monoclinic YV3O9 (P2_1/m)
functional: ML-r2SCAN
mean lattice thermal conductivity with one isotope of each element at 300 K by the Boltzmann equation in r2SCAN: 3.02 W/(m K)